tetragonal CsSr2RuTc2O9 (space group I4/mmm, #139) by ML-HSE06 hybrid DFT => largest atomic magnetic moment 1.33 μB
monoclinic Co3In3P4 (cobalt indium phosphide) (space group Pm, #6) by ML-r2SCAN+rVV10 => largest atomic magnetic moment 0.54 μB